Estimates, from a fitted model

Columns: ML-estimated band gap [eV]; ML-estimated volume per atom [Å³/atom]; ML-estimated bulk modulus B [GPa]
Bi₁.₉₆Er₀.₀₄Ga₄O₉ is 2.82, 12.7, 102
ZnYb₁.₈B₀.₂Te₄ is 0.82, 30, 39.9
Ga₂Tl₀.₉₄Ag₀.₀₆S₃.₅ is 2.80, 24, 32.7
Cs1 K1 O3 Ti1 is 4.14, 18.3, 52
trigonal TiSe₁.₆S₀.₄ (P3̄m1) is 0.20, 21, 41.1
Ca0.85Ba0.15Te is 3.38, 34, 39.1
K2Zn2.7Hg0.3Se4 is 2.58, 26, 30.7
monoclinic Zr₀.₆Hf₀.₄TiSe₄ (P2/m) is 0.28, 23, 41.3
Y5Re2O12 is 0.94, 13.0, 168
Al2 Cd1 Sn1 Te6 is 1.21, 33, 27.0
K2NiSi3Se8 is 1.76, 26, 21.8
orthorhombic Cl4 Hg1 Na2 (Pbam) is 4.00, 25, 22.2
Pb0.9Sr0.1S is 0.91, 26, 51
Cr1 O6 Pt1 Ta1 is 1.98, 10.9, 223
Ga0.71In0.29As0.113Sb0.887 is 0.49, 29, 56
Pr3 S12 Sb5 is 1.48, 24, 41.3
H1 O2 Sb1 is 3.43, 13.6, 26.8
As2 Ca4 Fe1 O10 is 2.95, 13.2, 97
GeP₁.₉₂As₀.₀₈S₆ is 2.67, 25, 13.8
Ag1 Nb2 Nd1 O7 is 3.24, 13.4, 126
Br6 Cs2 Mo1 is 1.47, 34, 12.2
Li₀.₉Na₀.₁GaGe₂Se₆ is 2.50, 25, 29.9
Ca₅Sb₀.₀₆Se₀.₉₄S₄ is 4.04, 24, 60
SrMg1.6Zn0.4P2 is 1.95, 23, 57
Cl4 P1 Rb7 is 1.78, 39, 14.3
Li₀.₂Cs₀.₈SbO₅H₄ is 4.52, 12.1, 28.6
Na₄Al₃.₉₆Ir₀.₀₄Si₁₉ is 0.81, 20, 74
SiH₁₈C₆P₂Br₄ is 4.63, 13.1, 8.8
Ag1 Au1 Cl6 Tl2 is 1.59, 27, 20.6
Te₀.₆Se₀.₄I is 1.46, 37, 15.0
Cl5 H2 Mn1 O1 Rb2 is 2.43, 23, 14.9
Cu3NbS2.88Se1.12 is 2.36, 21, 43.6